Machine-learning estimates, not calculations

rutile TiO2, complex of Sc substituting for Ti and substitutional Sn on the Ti site at nearest-neighbour separation
functional: ML-estimated HSE06
remark: shallow levels aren't counted
ε(0/-1) measured down from the conduction band edge: 3.06 eV

CuAu-I ordered InGaAs2 (P-4m2), nearest-neighbor pair of substitutional Zn on the Ga sublattice and a Cd atom occupying an In site, an ordered alloy
functional: surrogate HSE06
neutral complex dissociation energy: -0.01 eV

wurtzite AlN, Sn_Al substitutional defect immediately neighbouring the Ti_Al substitutional defect
functional: ML-predicted HSE06
stabilization energy of the pair in Sn_Al(0) + Ti_Al(0) → Sn_Al–Ti_Al(0): 0.66 eV

rhombohedral LaAlO3, first-neighbour pair formed by Mo occupying one La site and the O vacancy
functional: ML-predicted HSE06
remark: shallow levels aren't counted
transition level above valence band (+5/+4): 1.68 eV

theta-Al2O3 (C2/m), Se on O's site next to W on Al's site
functional: ML-estimated HSE06
remark: shallow levels aren't counted
depth of the +3/+2 level below the CBM: 4.77 eV

zinc-blende GaAs (F-43m), complex of substitutional As on the Ga sublattice and an I_As substitution
functional: ML-estimated HSE06
binding energy at E_F = the conduction band's bottom: 0.98 eV

NiSi, substitutional K on the Ni sublattice diffusing with a Ni vacancy, orthorhombic
functional: ML-estimated r2SCAN
migration barrier: 2.34 eV

β-Si3N4, Na_i defect as a nearest neighbour of Ge substituting for Si
functional: ML-estimated HSE06
remark: shallow levels aren't counted
location of ε(+1/-1) above the valence band edge: 3.79 eV